CeMn6O8 in Pm-3; ML-DFT-r2SCAN; room-temperature resistivity: 66 μΩ cm
MnPd6Cu5 in Cmmm; ML-DFT-PBEsol; room-temperature resistivity: 5.6 μΩ cm
ZrRu3Ir in Pm-3m; ML-DFT-r2SCAN; room-temperature resistivity: 15.4 μΩ cm
Ga8Cu in I4/mmm; ML-DFT-r2SCAN; room-temperature resistivity: 9.6 μΩ cm
CaSc6Se8 in Fm-3m; ML-DFT-r2SCAN; room-temperature resistivity: 36.3 μΩ cm
Gd3Fe4Ni7Ir5Rh5 in P321; ML-DFT-r2SCAN; room-temperature resistivity: 63 μΩ cm
Sr2IrIn8 in P4/mmm; ML-DFT-r2SCAN; room-temperature resistivity: 22.8 μΩ cm
PdRhTe2 in P-3m1; ML-DFT-r2SCAN; room-temperature resistivity: 25.7 μΩ cm
MoAlSi in P3_212; ML-DFT-r2SCAN; room-temperature resistivity: 48 μΩ cm
YFe2SiC in Cmcm; ML-PBEsol + spin-orbit coupling; room-temperature resistivity: 59 μΩ cm
AgW7Ga4 in P-3m1; ML-DFT-r2SCAN; room-temperature resistivity: 26.7 μΩ cm
Ti6Ta3Si4C6 in P-3m1; ML-DFT-PBEsol; room-temperature resistivity: 23.9 μΩ cm
Sc5AuIn4 in P4/mmm; ML-DFT-r2SCAN; room-temperature resistivity: 31.4 μΩ cm
TaCo6Ga in Fm-3m; ML-DFT-r2SCAN; room-temperature resistivity: 38.1 μΩ cm
Mg2Sc5 in I4/mmm; ML-DFT-r2SCAN; room-temperature resistivity: 70 μΩ cm
InHg2RhSe3 in Cmmm; ML-DFT-PBEsol; room-temperature resistivity: 92 μΩ cm
PrVIn5 in P4/mmm; ML-DFT-r2SCAN; room-temperature resistivity: 31.4 μΩ cm
NiCuC in P-3m1; ML-DFT-r2SCAN; room-temperature resistivity: 10.8 μΩ cm
Ca4Nb3Ga3N7 in P-3m1; ML-PBEsol + spin-orbit coupling; room-temperature resistivity: 51 μΩ cm
InFe2Si2 in I4/mmm; ML-PBEsol + spin-orbit coupling; room-temperature resistivity: 37.3 μΩ cm
Ge5Te3 in C2/m; ML-DFT-r2SCAN; room-temperature resistivity: 73 μΩ cm
SrZn2Pt2 in P4/nmm; ML-DFT-r2SCAN; room-temperature resistivity: 19.3 μΩ cm
V5Si6As4 in R3m; ML-DFT-r2SCAN; room-temperature resistivity: 57 μΩ cm
Mn7Ga16Si24Ni in Pmm2; ML-DFT-PBEsol; room-temperature resistivity: 77 μΩ cm